Estimates, from a fitted model

# ML-estimated temperature of fusion [K]; ML-estimated bulk modulus K [GPa]; ML-estimated volume per atom [Å^3]; ML-estimated enthalpy of formation from the elements [eV/atom]; ML-estimated indentation hardness [GPa]
Ba2CdF6 is 1372 58 16.42 -3.56 1.55
SbTeBr is 675 22.9 31.8 -0.33 0.78
Al5Fe3 is 1469 132 13.27 -0.29 5.9
Tb2Y2PdO7 is 2232 152 13.34 -3.35 10.1
Ti0.97Ta0.03C0.96 is 3310 245 10.60 -0.97 30.0
Ge2Sb is 725 52 24.1 0.00 3.41
CuRu is 1521 210 12.82 0.17 2.43
In2HfO5 is 2245 181 12.51 -2.61 9.0
ClF is 176 7.7 20.0 -0.50 0.67
CeTl2Hg8 is 667 44.6 24.2 -0.20 1.01
Lu26Co8In9 is 1265 71 23.6 -0.44 4.75
Zr(CoSn)6 is 1417 143 16.31 -0.22 8.0
Te0.97Ge0.03O2 is 971 48.8 14.77 -1.13 3.96
Zn2Ge is 789 71 17.98 -0.04 3.63
SiH17O3N5 is 446 16.3 8.36 -0.71 1.10
La8Nb3Ga3O24 is 2025 134 13.13 -3.31 7.3